Note: every value here is a machine-learned estimate of the named method's result; none was calculated or measured. Some random noise has been added.

In the case of a monovacancy with two Al substituted in its first shell in diamond-cubic germanium (Fd$\bar{3}$m, no. 227) after capturing interstitial Na, the attachment energy (one extra neutral interstitial joining a neutral cluster, positive if bound) from surrogate HSE06 is about 1.3 eV.
Evaluating the Eb (positive means attraction) for neutral defects for interstitial B next to interstitial Mn in InGaZnO4 (P2/m, an ordered alloy) with surrogate HSE06 gives about 0.94 eV.
The value we adopt for the surrogate r2SCAN+rVV10 impurity-modified work of separation of Sr(001)/YSi(010) with an amount of Cl equivalent to 0.44 ML between film and substrate (remark: this method has passed no lab check, and failed one on pairs that react) is 1.2 J/m2.
Turning to C on a host lattice site at the plane of contact between ZrGe2 and SiGe(001) (remark: an idealized interface), the surrogate r²SCAN best-site segregation energy (interface minus semiconductor interior) amounts to 0.80 eV.
The surrogate HSE06 value of the trapping energy (energy released when the neutral cluster binds one more neutral interstitial) for the complex formed when one Ta atom in an interstitial position joins the dopant-decorated vacancy Ga2V in germanium (Ge) is about 2.8 eV.
The work of adhesion (energy per area to part the interface into relaxed surfaces, leaving the impurity where the energy is lower) that surrogate r²SCAN assigns to Ni2B(101) coated with Pt(111), with an amount of O equivalent to 0.93 ML at the boundary (remark: not checked against measurements) is 0.1 J/m2.
Surrogate HSE06 predicts the binding energy Eb (positive if bound) for neutral defects for C on Sn's site next to Sc on Sn's site in rutile SnO2 (P42/mnm) to be 0.48 eV.
Based on surrogate r²SCAN, the work of adhesion (energy per area to part the interface into relaxed surfaces, leaving the impurity where the energy is lower) for the Pt(001)/Sr-ended SrHfO3(101) stack with H at a coverage of 0.33 ML between the layers (remark: not checked against measurements) is estimated at 0.99 J/m2.
